Estimated by a model fitted to DFT

At the ML-HSE06 level, a vacancy–Se defect pair (V_O–Se_O) in alpha-aluminum(III) oxide (R-3c, rhombohedral) (remark: shallow levels aren't counted) shows a charge-state transition level (4+/3+) under the CBM of 7.47 eV.
According to estimated HSE06, Lu on Hf's site next to Mg on Hf's site in monoclinic HfO2 (P21/c) (remark: shallow levels aren't counted) has a charge-state transition level (1−/3−) referenced to the VBM of 1.68 eV.
According to ML-estimated HSE06, a Cu–Al defect pair (Cu_i–Al_Mg) in rock-salt magnesium monoxide (remark: shallow levels aren't counted) has a charge-state transition level (2+/0) referenced to the VBM of 5.28 eV.
At the estimated HSE06 level, a Te–Na defect pair (Te_O–Na_Ga) in monoclinic gallium sesquioxide shows a pair binding energy for neutral pair from neutral constituents (energy cost of separating the pair) of 3.12 eV.
At the estimated HSE06 level, a Mg–Br defect pair (Mg_Cd–Br_Te) in cubic cadmium(II) telluride shows a pair binding energy for Fermi level in the middle of the gap (energy cost of separating the pair) of 0.2 eV.
At the ML-HSE06 level, As on In's site next to interstitial Ni in zinc-blende InP (F-43m) (remark: shallow levels aren't counted) shows a charge-state transition level (1+/0) referenced to the VBM of 0.71 eV.
At the ML-HSE06 level, a Ti–C defect pair (Ti_La–C_La) in hexagonal lanthanum sesquioxide shows a pair binding energy for (C_La–Ti_La)^{4-} from C_La^{4-} + Ti_La^{0} (energy cost of separating the pair) of 0.94 eV.
At the ML-estimated HSE06 level, interstitial F next to interstitial Si in diamond cubic Si (Fd-3m) shows a pair binding energy for (F_i–Si_i)^{1+} from F_i^{1+} + Si_i^{0} (energy cost of separating the pair) of 1.98 eV.